Estimates, from a fitted model

For each compound: ML-estimated total thermal conductivity [W/(m K)]; ML-estimated Debye temperature [K]
SI4 | 0.8, 101
CuH4V2O8 (#14) | 2.1, 425
HoISe | 1.9, 156
SnRb4Cl6 | 0.46, 150
Tl3AsO3 | 0.77, 139
Zn4In6O13 | 12, 418
InFeSbS4 | 1.2, 243
AsMnO3 | 3.1, 382
AlTlCr6S11 | 1.6, 325
Ga2MgGeSe6 | 1.2, 228
NaGaS2 (I-42d) | 4.0, 256
Sc4BeSe7 | 1.9, 294
HgY3C4F15 | 1.2, 240
BaCd1.92Zn0.08Sb2 | 1.4, 190
NiSi3Ga4 | 33, 380
NaDy0.37Y0.63F4 | 3.5, 383
Tm2Ge1.6Si0.4O7 | 3.0, 472
CdTm2Te4 | 1.2, 162
CuAl3PrSO7 | 2.6, 463
Ag2AlY2LaS7 | 0.69, 278
Ag9TlSe5 | 0.19, 145
NdK3Si3H2O10 | 1.2, 402
Sm2Zr3N6 | 3.7, 500
Sr3BAs3 | 1.7, 227
TiCa3Ba4S2O15 | 1.4, 383
NiAsAu | 11, 206
ZnTl3Sc3O7 | 1.8, 305
SnSe0.92Te0.08 | 1.0, 196
Rh3Al4Nb | 31, 454
HfCoSi | 6.3, 386
Ru2.5Fe2.5PB2 | 11, 457
Bi0.93Sb0.07 | 7.8, 121